Machine-learning estimates for known or invented materials.

ML-r2SCAN+U predicts that F16Ga2Ni4OV [C2/c] (remark: without LO-TO splitting) has a highest optical phonon frequency at Γ of 728 1/cm.

ML-HSE gives Cr3O5 [C2/c] an estimated electronic band gap of 0.46 eV.

ML-r2SCAN with HSE06's shift gives a-Te41As34Ge25 (remark: a learned potential made the glass; this method failed a lab check) an estimated band gap energy by the Tauc method of 0.61 eV.

ML-r2SCAN on a learned potential's paths gives migration of the strontium vacancy in ILiO6Sr2 [Fm-3m] (ion charge: 2, path: the easiest) a barrier height for migration of 2.60 eV.